formula	space group	system	functional	remark	result
Ba3P4Sb2	Cc, #9	P monovacancy (V_P)	ML-HSE06	further charges may be stable	ε(+/0) − Ev 0.95 eV
(1 0 0) Al3Ba8 surface	P-1, #2	-	ML-r²SCAN	-	work function 2.19 eV
Bi2InNaRb2	Ibam, #72	at 300 K	ML-r2SCAN+rVV10	-	lattice contribution to thermal conductivity in the isotopically pure limit 1.03 W/(m·K)
B2O6SnZr	R-3, #148	-	ML-r²SCAN	-	lattice contribution to the thermal conductivity at 300 K (directional average, single isotope per element, r2SCAN + BTE) 2.56 W/(m·K)
B5CaLaO10	P2_1/c, #14	-	ML-HSE06	-	predicted band gap 7.48 eV
77.3SrO·22.7Ta2O5 glass	-	-	ML-r2SCAN+rVV10	a learned potential made the glass	E_form -3.24 eV atom⁻¹
InSe3Si3	Pmn2_1, #31	-	ML-r2SCAN+rVV10	-	E_form -0.33 eV atom⁻¹
49ZnO·22HfO2·15SiO2·14TiO2 glass	-	-	ML-r2SCAN+rVV10	a learned potential made the glass	dens. 5.91 g/cm3
Ge22Se49S29 glass	-	-	ML-r2SCAN+rVV10	a learned potential made the glass	E_form -0.13 eV atom⁻¹
calcium sulfate	P2_1/c, #14	-	ML-r²SCAN	-	optical dielectric constant 2.70
tetragonal AgYTe2(100) covered by marcasite-type NiSb2(110), fit 4	-	-	ML-r2SCAN+rVV10 with HSE06 band edges	this method failed a lab check	electron injection barrier 0.89 eV
CaNiO6Pt2	Cmmm, #65	-	ML-HSE06	-	optical dielectric constant 6.40
Al3Ni2	P-3m1, #164	-	ML-r²SCAN	-	electrical resistivity at 300 K 5.1 μΩ-cm
GaScF6	Fm-3m	-	ML-r2SCAN+U	-	conduction-band effective mass 6.8 m_e
(10-12) PoSeTe surface	P-3m1, #164	-	ML-r2SCAN+rVV10	-	E_vac − E_VBM 5.12 eV
ErVO4	I41/amd	-	ML-r2SCAN+rVV10	-	E_form -3.35 eV atom⁻¹
BaCoO7P2	Cc, #9	-	ML-r2SCAN+U	without LO-TO splitting	top zone-centre optical mode 1187 cm⁻¹
CO6Si2	I4_1/amd, #141	C self-interstitial (C_i)	ML-HSE06	further charges may be stable	ε(+/0) − Ev 3.23 eV
Cu2FeSb5	P4/mmm, #123	-	ML-r²SCAN	-	rigidity modulus 27.5 GPa
MgZnIn4Ge2N8	P-4	-	ML-r²SCAN	-	hole effective mass 1.23 m_e
F7ThTl3	P31c, #159	S dopant on a F site (S_F)	ML-r2SCAN with HSE06 band edges	further charges may be stable	ε(0/-) − Ev 1.58 eV
Al0.5Ga0.5As/In0.375Ga0.625As, (001) orientation, at the in-plane lattice constant of GaP	-	-	ML-HSE06 + spin-orbit coupling	this method failed a lab check	conduction-band edge of In0.375Ga0.625As above that of Al0.5Ga0.5As -0.30 eV
(0 0 1) CoN2W surface	Pnma, #62	-	ML-r²SCAN	-	work function 4.96 eV
MgSiAs2	I-42d	O on As's site	ML-r2SCAN with HSE06 band edges	further charges may be stable	ε(0/-) − Ev 1.05 eV
(10-11) As5O6Y surface	P6/mmm, #191	-	ML-r²SCAN	-	work function 4.69 eV
dolomite-type C2MgO6Sr	-	-	ML-r²SCAN	-	conduction-band effective mass 1.30 m_e
CuCrGeS4	Imma	Cl on S's site, in the growth that favours it most	ML-r2SCAN+rVV10 with HSE06 band edges	further charges may be stable	energy of defect formation with the Fermi level at the gap centre 0.36 eV
Mg3PtSi2Ti3	P-62m, #189	-	ML-r²SCAN	-	E_form -0.56 eV atom⁻¹
(1 2 2) NaNp4O12 surface	P-1, #2	-	ML-r2SCAN+U	-	E_vac − E_VBM 6.46 eV
Pd(111) on SrO-ended SrTiO3(001) (cubic perovskite structure)	-	-	ML-r2SCAN+rVV10	this method failed a lab check	interface separation energy 1.05 J/m2
Ta3IrSe8 homobilayer	-	-	ML-r2SCAN+rVV10	this method failed a lab check	separation energy per unit area 0.342 J/m2
I4/mcm Ta5Si3(110) on Pm-3m RbAu(110)	-	-	ML-r2SCAN+rVV10	this method failed a lab check	work of separation per unit area 1.71 J/m2